A fitted model's guesses (not simulated directly):

Within ML-r2SCAN on a learned potential's paths, Br diffusion via vacancies in monoclinic Pr₃Si₂S₈Br (C2/c) (ion charge: -1, path: the easiest) is found to have a migration barrier of 1.6 eV.

orthorhombic SrRhGe₃ (Cmmm) was studied in ML-r2SCAN meta-GGA, where its elastic shear modulus equals 40 GPa.

Within ML-r2SCAN with HSE06 band edges, H in an interstitial position in orthorhombic SrAl₄O₇ (Pmn2₁) (in the growth limit that most favours this defect) (remark: further charges may be stable) is found to have a formation energy (EF = Eg/2) of 0.6 eV.

the Al₀.₃₇₅Ga₀.₆₂₅As₀.₆₈₇₅P₀.₃₁₂₅/InP interface (substrate: AlAs₀.₂₅Sb₀.₇₅(001)) was studied in ML-HSE06+SOC (remark: this method failed a lab check), where its conduction band offset of InP with respect to Al₀.₃₇₅Ga₀.₆₂₅As₀.₆₈₇₅P₀.₃₁₂₅ equals -0.2 eV.

Within ML-r2SCAN meta-GGA, the (130) face of orthorhombic DyFe₂SiC (Cmcm) is found to have a surface energy σ of 1.8 J/m².

Within ML-r2SCAN+rVV10, cubic SnGe₄S₆ (F4̄3m) is found to have a direction-averaged phonon thermal conductivity of the isotopically pure crystal at 300 K from the Boltzmann transport equation with r2SCAN of 1.5 W/(m·K).

Within ML-r2SCAN meta-GGA, the (011̄2) face of trigonal YbAl₂Ge₂ (P3̄m1) is found to have a surface energy σ of 0.9 J/m².

Within ML-r2SCAN meta-GGA, Tl2Sn5N4 (R-3m) is found to have an estimated energy gap of 0.0 eV.

Within ML-r2SCAN meta-GGA, non-crystalline In/Zr-doped ZnO (13 cation % In and 10 cation % Zr) (remark: a learned potential made the glass) is found to have a dielectric constant κ (static) of 15.

N on O's site in La2O3 (Ia-3) (in the growth that favours it most) was studied in ML-r2SCAN with HSE06 band edges (remark: further charges may be stable), where its formation energy (EF = Eg/2) equals 1.4 eV.

Hf2Zr2SiCF2 (P-3m1) was studied in ML-r2SCAN+rVV10, where its compression modulus equals 127 GPa.

monoclinic Sr₅Ti₂V₅Se₁₃O₈ (Pc) was studied in ML-r2SCAN meta-GGA, where its average linear thermal expansion coefficient at 300 K equals 13 ppm/K.